KAuF4 (Immm)
functional: ML-r²SCAN
predicted least direct gap slope with log volume: 0.66 eV

C6H4ZnN5 (No. 2)
functional: ML-r2SCAN+rVV10
predicted least direct gap slope with log volume: 0.59 eV

LiFeO4 (No. 86)
functional: ML-r2SCAN+rVV10
predicted least direct gap slope with log volume: 0.83 eV

PtCu2Fr6F22 (No. 164)
functional: ML-r²SCAN
predicted least direct gap slope with log volume: 0.26 eV

Si7GeAu2Se13S4 (No. 5)
functional: ML-r²SCAN
predicted least direct gap slope with log volume: 1.55 eV

Cs4FeRuO6 (P2/c)
functional: ML-r2SCAN+U
predicted least direct gap slope with log volume: 0.05 eV

C3H5AgOW2 (P21/c)
functional: ML-r2SCAN+rVV10
predicted least direct gap slope with log volume: 0.63 eV